A fitted model's guesses for possibly hypothetical materials (not calculations)

We ran ML-r2SCAN on Pd3AgZn4Ca3 [P31m] and found that its vibrational energy at 0 K is 23.3 meV/atom.
We ran ML-r²SCAN+rVV10 on CrZn4As3SeS4 [P1] and found that its vibrational energy at 0 K is 35.8 meV/atom.
When CdCrMg4Lu2O11 [Cc] is calculated with ML-r2SCAN, the vibrational energy at 0 K is 67.5 meV/atom.
We ran ML-r2SCAN on CsAsS2 [P21/c] and found that its vibrational energy at 0 K is 28.6 meV/atom.
We ran ML-r2SCAN on SnCdAsP [R3m] and found that its vibrational energy at 0 K is 30.6 meV/atom.
When Cu4ZrSe4 [I-42m] is calculated with ML-r²SCAN+rVV10, the vibrational energy at 0 K is 26.9 meV/atom.
When CuCe9SiO4 [Pm-3n] is calculated with ML-r2SCAN, the vibrational energy at 0 K is 29.9 meV/atom.
When SnSeO4 [C2/c] is calculated with ML-r²SCAN+rVV10, the vibrational energy at 0 K is 68.5 meV/atom.
When SnLu2Se4 [C2221] is calculated with ML-r²SCAN+rVV10, the vibrational energy at 0 K is 21.4 meV/atom.
We ran ML-r²SCAN+U on V2NiCs2O6Br2 [Cmm2] and found that its vibrational energy at 0 K is 54.3 meV/atom.
We ran ML-r2SCAN on ZnLi2SiTe3S [I-42m] and found that its vibrational energy at 0 K is 36.6 meV/atom.
When Ag2Sr4Sb2As [P-6m2] is calculated with ML-r²SCAN+rVV10, the vibrational energy at 0 K is 18.7 meV/atom.
We ran ML-r²SCAN+U on PdNiDy2O6 [P21/c] and found that its vibrational energy at 0 K is 62.7 meV/atom.
When AlIrLi2Se4 [I-42m] is calculated with ML-r2SCAN, the vibrational energy at 0 K is 38.9 meV/atom.
We ran ML-r2SCAN on Sr4RhO6 [R-3c] and found that its vibrational energy at 0 K is 50.6 meV/atom.
We ran ML-r2SCAN on Al9Pt2Ba [P6/mmm] and found that its vibrational energy at 0 K is 39.2 meV/atom.
When Sr3S2F2 [I213] is calculated with ML-r2SCAN, the vibrational energy at 0 K is 33.1 meV/atom.
We ran ML-r2SCAN on NiSn2Te4 [P1] and found that its vibrational energy at 0 K is 19.8 meV/atom.
When Ba3BiO3P [P63/mmc] is calculated with ML-r2SCAN, the vibrational energy at 0 K is 35.6 meV/atom.
When Ru3GaHf4C4 [P6/mmm] is calculated with ML-r2SCAN, the vibrational energy at 0 K is 54.2 meV/atom.
When MoGaSr4O8 [Cmmm] is calculated with ML-r2SCAN, the vibrational energy at 0 K is 54.3 meV/atom.
When PdNa2F4 [P42/mcm] is calculated with ML-r²SCAN+rVV10, the vibrational energy at 0 K is 46.1 meV/atom.
When SrAl [P42/mmc] is calculated with ML-r2SCAN, the vibrational energy at 0 K is 26.8 meV/atom.
When SbOsSe2 [I4/mcm] is calculated with ML-r2SCAN, the vibrational energy at 0 K is 28.0 meV/atom.